# Estimates from a network trained on simulations for materials that may not exist (not calculations)

With ML-r2SCAN, we obtain for Zr3Ni (P6_3/mmc) a plasma frequency of 3.0 eV. Calculations on W2ZrS8 (C2/m) with ML-r2SCAN yield a formation energy of -0.8 eV atom⁻¹.